Estimated by a model fitted to DFT

{"formula": "Cmcm CaAg(001)/R-3m CdCN2(11-20) interface", "xc": "ML-r2SCAN+rVV10", "remark": "this method failed a lab check: work of separation", "work of separation [J/m²]": 1.57}
{"formula": "Pm-3m Ti3AlC(110)/I-42d AgInS2(110) interface", "xc": "ML-r2SCAN+rVV10", "remark": "this method failed a lab check: work of separation", "work of separation [J/m²]": 3.31}
{"formula": "Pm-3m SrTl(111) on P63/mcm Mn5Ge3(10-10)", "xc": "ML-r2SCAN+rVV10", "work of separation [J/m²]": 1.62}
{"formula": "Fm-3m LaH2(111)/Pm-3m BaMoO3(100) interface", "xc": "ML-r2SCAN+rVV10", "work of separation [J/m²]": 2.02}